Surrogate-model predictions

Sn on Si's site next to a vacancy of O in α-quartz SiO2 was studied in surrogate HSE06 (remark: shallow levels aren't counted), where its +2/0 level, VBM-referenced equals 2.13 eV.
Within ML-estimated HSE06, a complex of Ba at a site normally held by Y and Cu at a site normally held by Y at nearest-neighbour separation in cubic Y2O3 (Ia-3) is found to have a binding energy (positive if they attract) (between neutral defects) of 1.35 eV.
Within ML-HSE06, Mn_Si–V_Si pair, q = +3 in SiC (3C) is found to have a diffusion barrier of 6.22 eV.
Within surrogate HSE06, Nb at a site normally held by Hf paired with one Mg atom in place of a host Hf atom at nearest-neighbour distance in polar orthorhombic HfO2 (Pca21) is found to have a binding energy, neutral complex from neutral partners of 3.05 eV.
S in place of one C atom next to an extra, interstitial Cr atom in diamond (C) was studied in ML-predicted HSE06, where its binding energy of the pair in charge state -1 equals 3.34 eV.
Within surrogate HSE06, a complex of a beryllium atom occupying a titanium site and an oxygen atom at an interstitial site in rutile TiO2 (remark: shallow levels aren't counted) is found to have a charge transition level (+2/+1) below the conduction band minimum of 2.76 eV.
An extra F atom between lattice sites next to Li occupying one B site in cubic BN was studied in ML-estimated HSE06, where its reaction energy gain for Li_B(-1) + F_i(+1) → Li_B–F_i(0) equals 3.04 eV.
A nearest-neighbor pair of Ti on the Ge site and N on the O site in quartz-type GeO2 was studied in ML-predicted HSE06, where its charge-neutral pair binding energy equals -0.24 eV.
The In_Ga-V_Ga pair in wurtzite GaN (P63mc) was studied in ML-predicted HSE06, where its binding energy of the 0 complex equals 0.11 eV.
Within ML-HSE06, Ge on In's site next to Re on In's site in zinc-blende InP (remark: shallow levels aren't counted) is found to have a ε(+3/+2) referenced to the valence band edge of 0.32 eV.
Within surrogate HSE06, Mo_Al bound to a nearest-neighbour Al vacancy with charge -2 in AlN (wurtzite) is found to have a hopping barrier for long-range diffusion of 3.17 eV.
Interstitial Co next to interstitial Li in diamond cubic Si (Fd-3m) was studied in surrogate HSE06 (remark: shallow levels aren't counted), where its transition level below conduction band (+1/0) equals 0.14 eV.